Compound; Symmetry; Theory; Result
AlSc2InO6; R3; ML-DFT (r2SCAN); ion-clamped dielectric constant 4.1
SrBa7Si8O24; P2_1; ML-DFT (r2SCAN); bulk modulus K 69 GPa